formula	space group	case	method	result
Zr3Au on Si(001), with segregated Sb	-	-	ML-r2SCAN meta-GGA	interface energy -0.22 J/m²
HfCr2	Fd-3m	(211) surface	ML-r2SCAN meta-GGA	surface energy 2.25 J/m2